{"compound": "CuHgSiO4", "space_group": "Imma, No. 74", "method": "ML-r²SCAN", "formation energy [eV per atom]": -1.53}
{"compound": "Au(111)/BaO(110) (rock salt structure) stack", "method": "ML-r²SCAN+rVV10 with HSE06 band edges", "electron barrier [eV]": 1.78}
{"compound": "amorphous Pb20Sb39Te41", "method": "ML-r²SCAN+rVV10", "remark": "a learned potential made the glass", "Young's modulus [GPa]": 24.3}
{"compound": "MoNiP8", "space_group": "P-31c, No. 163", "method": "ML-PBEsol", "resistivity at 300 K [μΩ cm]": 53}